{"compound": "Na3SbTe4", "space_group": "P-31m, #162", "method": "ML-r2SCAN meta-GGA", "hole mass [m_e]": 1.0}
{"compound": "IrAl (110) surface", "space_group": "Pm-3m, #221", "method": "ML-RPBE", "adsorption energy of N by RPBE [eV]": 0.4}
{"compound": "LiTi2O4 (310) surface", "space_group": "Fd-3m, #227", "method": "ML-r2SCAN meta-GGA", "work function [eV]": 3.3}
{"compound": "Ca4TiO6", "space_group": "R-3c", "system": "Ca migration by the interstitial mechanism, path: the easiest", "method": "ML-r²SCAN on a learned potential's paths", "migration barrier [eV]": 0.5}
{"compound": "interface of LaGa0.5Al0.5O3 with BiGaO3 grown on Sr0.5Ca0.5TiO3(001)", "method": "an ML model of a dielectric-dependent hybrid with spin–orbit coupling", "remark": "this method failed a lab check", "electron barrier from the first layer into the second [eV]": -1.4}
{"compound": "a-Y0.79Al0.21O1.5", "method": "ML-r²SCAN with HSE06's shift", "remark": "a learned potential made the glass; this method failed a lab check", "estimated Tauc gap [eV]": 5.4}
{"compound": "Nb2AlC (0001)/TiO2 (112) [I41/amd]", "method": "ML-r²SCAN+rVV10 with HSE06 band edges", "remark": "this method failed a lab check", "electron barrier [eV]": 0.2}
{"compound": "a-Y0.47La0.34Si0.19O1.595", "method": "ML-r²SCAN with HSE06's shift", "remark": "a learned potential made the glass; this method failed a lab check", "estimated Tauc gap [eV]": 5.5}
{"compound": "BeCdSn2As4", "space_group": "I-4, #82", "system": "Hf substituting for Be", "method": "ML-HSE06 hybrid DFT", "remark": "further charges may be stable", "transition level above valence band (+1/0) [eV]": 0.8}
{"compound": "ErCu2Si2", "space_group": "I4/mmm", "system": "(103) surface", "method": "an ML model of the study of adsorption in HSE06+D4 (starting from r²SCAN's structures)", "adsorption energy of OH by HSE06+D4 [eV]": -1.5}
{"compound": "Y dissolved in W at 600 K", "method": "ML-r2SCAN meta-GGA", "free energy of segregation to grain boundaries [eV]": -1.9}
{"compound": "Mo3Al2C (110)/InGaP2 (100) [zincblende (110)]", "method": "ML-r²SCAN+rVV10", "remark": "this method failed a lab check", "work of separation [J/m²]": 2.2}
{"compound": "LaHf12", "space_group": "I4/mmm, #139", "method": "ML-r2SCAN meta-GGA", "plasma frequency [eV]": 2.7}
{"compound": "P2CaO5", "space_group": "C2/c, #15", "method": "ML-r²SCAN+U+rVV10", "estimated band gap [eV]": 5.2}
{"compound": "Ag2ZnGeS4", "space_group": "I-4, #82", "method": "ML-r2SCAN meta-GGA", "electronic permittivity by r2SCAN": 6.5}
{"compound": "V (110)/TiSi2 (001) (C54 structure) interface", "method": "ML-r²SCAN+rVV10", "remark": "this method failed a lab check", "work of separation [J/m²]": 4.7}
{"compound": "La2N2Te", "space_group": "C2/c, #15", "system": "La-on-Te antisite", "method": "ML-r²SCAN with HSE06 band edges", "remark": "further charges may be stable", "transition level above valence band (+1/0) [eV]": 0.9}
{"compound": "Sr3YTiO6", "space_group": "R-3c", "method": "ML-r2SCAN meta-GGA", "bulk modulus [GPa]": 113}
{"compound": "(NO)(BrOF4)", "space_group": "Pnma, #62", "method": "ML-r2SCAN meta-GGA", "estimated band gap [eV]": 3.0}
{"compound": "TiAl(101) on ZnF2(100) (rutile structure)", "method": "ML-r²SCAN+rVV10 with HSE06 band edges", "electron barrier [eV]": 1.1}
{"compound": "a-SiTaAlOxNy (Si:Ta:Al = 67:25:8, O:N = 68:32)", "method": "an ML model of a learned potential", "density [g/cm³]": 4.0}
{"compound": "Na6LiMg3CuTe7", "space_group": "P-1, #2", "method": "ML-r²SCAN and r²SCAN+rVV10", "static permittivity": 10}
{"compound": "amorphous Ge57As21Si16Se6", "method": "an ML model of a learned potential", "density [g/cm³]": 4.6}
{"compound": "CoSi2 (110)/SrCaGe (100), fit 3", "method": "ML-r²SCAN+rVV10 with HSE06 band edges", "remark": "this method failed a lab check", "electron barrier [eV]": 0.6}